Output of a DFT surrogate for possibly hypothetical materials

Task: estimate the ML-r2SCAN result for non-crystalline Sc0.65Ti0.35 (remark: a learned potential made the glass).
Answer: mass density 3.46 g cm⁻³

Task: estimate the ML-r2SCAN+rVV10 result for Si0.5Al0.2La0.15Ti0.15O1.82 glass (remark: a learned potential made the glass).
Answer: mass density 3.33 g cm⁻³

Task: estimate the ML-r2SCAN+rVV10 result for Te0.72Ga0.17Sb0.06Se0.05 glass (remark: a learned potential made the glass).
Answer: mass density 5.54 g cm⁻³

Q: What does ML-r2SCAN+rVV10 give for amorphous Hf81Ti19 oxynitride with 16% N (remark: a learned potential made the glass)?
A: The mass density is 8.75 g cm⁻³.

Task: estimate the ML-r2SCAN+rVV10 result for Mg0.66Ta0.18Si0.16O1.43 glass (remark: a learned potential made the glass).
Answer: mass density 4.44 g cm⁻³

Task: estimate the ML-r2SCAN+rVV10 result for amorphous Ge9As61Si20S10 (remark: a learned potential made the glass).
Answer: mass density 4.05 g cm⁻³

Q: What does ML-r2SCAN+rVV10 give for Se0.45Te0.35Ge0.13Si0.07 glass (remark: a learned potential made the glass)?
A: The mass density is 4.60 g cm⁻³.

Task: estimate the ML-r2SCAN+rVV10 result for Si0.49Mg0.36Ca0.15O1.49 glass (remark: a learned potential made the glass).
Answer: mass density 2.76 g cm⁻³

Task: estimate the ML-r2SCAN+rVV10 result for Ta0.93Zr0.07Ox glass (remark: a learned potential made the glass).
Answer: mass density 7.39 g cm⁻³

Q: What does ML-r2SCAN+rVV10 give for S0.61Ba0.33As0.06 glass (remark: a learned potential made the glass)?
A: The mass density is 4.37 g cm⁻³.

Task: estimate the ML-r2SCAN+rVV10 result for Zn0.42Sn0.39Ga0.19O1.49 glass (remark: a learned potential made the glass).
Answer: mass density 6.06 g cm⁻³

Q: What does ML-r2SCAN+rVV10 give for silicon magnesium yttrium oxynitride glass (Si0.54Mg0.4Y0.06O0.285N0.856) (remark: a learned potential made the glass)?
A: The mass density is 3.12 g cm⁻³.

Task: estimate the ML-r2SCAN result for amorphous Fe89B11 (remark: a learned potential made the glass).
Answer: mass density 7.49 g cm⁻³

Task: estimate the ML-r2SCAN+rVV10 result for Ge0.79Al0.21Ox glass (remark: a learned potential made the glass).
Answer: mass density 3.60 g cm⁻³

Q: What does ML-r2SCAN+rVV10 give for amorphous Sn60As23W17 oxide (remark: a learned potential made the glass)?
A: The mass density is 5.93 g cm⁻³.

Task: estimate the ML-r2SCAN+rVV10 result for amorphous Si33Ge9Te58 (remark: a learned potential made the glass).
Answer: mass density 4.39 g cm⁻³

Q: What does ML-r2SCAN+rVV10 give for Nb0.7In0.16Sr0.14O2.13 glass (remark: a learned potential made the glass)?
A: The mass density is 4.78 g cm⁻³.

Q: What does ML-r2SCAN+rVV10 give for Si0.62Ca0.24Sn0.14O1.76 glass (remark: a learned potential made the glass)?
A: The mass density is 3.12 g cm⁻³.

Q: What does ML-r2SCAN+rVV10 give for Ta0.64Al0.29Ti0.07O2.17 glass (remark: a learned potential made the glass)?
A: The mass density is 6.42 g cm⁻³.

Q: What does ML-r2SCAN+rVV10 give for Al0.55Si0.28Hf0.17O1.72 glass (remark: a learned potential made the glass)?
A: The mass density is 4.13 g cm⁻³.

Q: What does ML-r2SCAN+rVV10 give for Al0.75Te0.1La0.08Hf0.07O1.59 glass (remark: a learned potential made the glass)?
A: The mass density is 4.43 g cm⁻³.

Task: estimate the ML-r2SCAN+rVV10 result for titanium lanthanum oxynitride glass (Ti0.58La0.42O1.324N0.311) (remark: a learned potential made the glass).
Answer: mass density 5.17 g cm⁻³

Task: estimate the ML-r2SCAN+rVV10 result for amorphous Fe68B25Zr7 oxide (remark: a learned potential made the glass).
Answer: mass density 4.42 g cm⁻³

Task: estimate the ML-r2SCAN+rVV10 result for Ti0.49La0.44Zr0.07O1.78 glass (remark: a learned potential made the glass).
Answer: mass density 5.24 g cm⁻³

Q: What does ML-r2SCAN give for non-crystalline Co0.58Fe0.28B0.08Zr0.06 (remark: a learned potential made the glass)?
A: The mass density is 8.13 g cm⁻³.

Task: estimate the ML-r2SCAN+rVV10 result for S0.63W0.37 glass (remark: a learned potential made the glass).
Answer: mass density 7.73 g cm⁻³

Task: estimate the ML-r2SCAN+rVV10 result for amorphous Co51In37Si12 oxide (remark: a learned potential made the glass).
Answer: mass density 5.73 g cm⁻³

Q: What does ML-r2SCAN+rVV10 give for amorphous P31Se8Te61 (remark: a learned potential made the glass)?
A: The mass density is 4.93 g cm⁻³.

Q: What does ML-r2SCAN+rVV10 give for amorphous Al46Ca45Si9 oxide (remark: a learned potential made the glass)?
A: The mass density is 2.90 g cm⁻³.

Task: estimate the ML-r2SCAN+rVV10 result for ZrTiGeOx glass (Zr:Ti:Ge = 67:22:11) (remark: a learned potential made the glass).
Answer: mass density 5.07 g cm⁻³

Q: What does ML-r2SCAN+rVV10 give for Te0.64Se0.25Ge0.11 glass (remark: a learned potential made the glass)?
A: The mass density is 5.25 g cm⁻³.

Task: estimate the ML-r2SCAN+rVV10 result for amorphous Sn38Si27In18B17 oxide (remark: a learned potential made the glass).
Answer: mass density 4.79 g cm⁻³